* Cd2Sb2O7 (#74): ML-r²SCAN phonon contribution to the Helmholtz free energy (T = 50 K) 64 meV atom⁻¹
* Zr6C2Sn (P42/mnm): ML-r²SCAN imaginary dielectric function ε_2 (interband only) at 0.75 eV 36
* AgSc5O8 (#216): ML-r²SCAN+rVV10 shifted to the HSE06 gap E_onset (direct absorption, α = 10/μm) 5.2 eV
* Y2Zn12Sb7 (#147): ML-r²SCAN imaginary dielectric function ε_2 (interband only) at 2 eV 27
* Th4NiPtC4 (#164): ML-r²SCAN+rVV10 net spin moment 0.00 μ_B/atom
* Rb2BiMoO4(AsO4) (#73): ML-r²SCAN ⟨ω_ph⟩ 319 cm^-1
* YScAg4 (Cmmm): ML-r²SCAN v_m 2.3 km/s
* Au6Ti4Te9 (#164): ML-r²SCAN ρ_calc 8.8 g/cc